Surrogate-model predictions

## HfO2 (Pca21), La_Hf-P_Hf pair
ML-predicted HSE06 results
remark: shallow levels aren't counted
+1/0 ionization level above the VBM: 0.78 eV